This document contains no calculations or measurements, only machine-learned estimates of what each named method would give. Some random noise has been added.

Result for a dopant-vacancy complex of composition SbB2V in silicon, ML-HSE06 level, total binding energy (energy released on assembling the neutral cluster from isolated neutral defects): 3.4 eV.
Within the ML-HSE06 approximation, the pair binding energy for the nearest-neighbour pair of O substituting for Se and a vacant Se site in monolayer MoSe2 (remark: all defects neutral) takes the value about 0.7 eV.
Property: interfacial segregation energy (energy at the preferred interface site, taking the semiconductor interior as zero); system: the Co_i defect at an interface site in the ScSi/SiGe(001) stack (remark: an idealized interface); ML-r2SCAN value: -2.91 eV.
If ML-HSE06 is used for the vacancy-centred C3V cluster in germanium with the S_i defect attached, the resulting interstitial trapping energy (energy before capture minus energy after, neutral charge states throughout) is 3.64 eV.
We consider SiGe with Y at a site normally held by Ge sitting right next to Se substituting for Ge, for which the ML-HSE06 binding energy (neutral pair relative to its separate neutral parts, positive if bound) is 1.65 eV.
In the ML-r2SCAN description of Ge on a host lattice site at the plane of contact between Nb2Se and Si(001) (remark: an idealized interface), the segregation energy (negative when the best interface site is more stable than a site inside the semiconductor) is about -0.4 eV.
